Surrogate-model predictions

| compound | functional | W_sep [J/m²] |
|---|---|---|
| cubic Ba₃SnO(110) deposited on face-centered cubic Ag(110) | estimated r2SCAN+rVV10 | 1.26 |